At the ML-DFT-r2SCAN level, monoclinic BaInCuAg₂Se₄ (space group Cc) shows a splitting of the top two valence bands of 0.853 eV.

According to ML-DFT-r2SCAN, monoclinic ordered K₀.₅Rb₀.₅NbCdO₄ (space group C2/c) has a splitting of the top two valence bands of 0.002 eV.